Estimates, from a fitted model

compound | ML-estimated total thermal conductivity [W/(m K)]
BaV2GeSe4, 1.1
CdBi6S8I4, 0.53
K3WSe4, 0.9
Er2Hf3Zr3S15, 1.9
CrSCl, 6.5
KIn3F10, 2.1
KSbTe2, 0.80
HPb0.85Sr0.15ClO, 0.74
BeSnN2, 25
Sc0.43Yb1.57Si2O7, 3.9
La2ZrO5, 3.2
AsCl5 (#194), 1.3
YCd2Bi2, 9
IF (#164), 1.3
KAg9Te5, 0.21
YbAg3O3, 1.5
RhNO3, 8
MnVS3, 2.5
Sr3Sc2WO9, 3.3
Cu3NbS3.65Se0.35, 3.1
VNiTe, 3.5
Cs3SbO4, 1.0
Sc0.5Yb1.5Si2O7, 3.9
MnRhO3, 7.8
KDyTe2, 1.9
CsPb2I5, 0.31
RuBr4, 1.4
In3LiS5, 2.1
RbAg5Te3, 0.19
TmBSb, 17
Cu3NbS2.9Se1.1, 2.9
Ni4SiS4, 6.7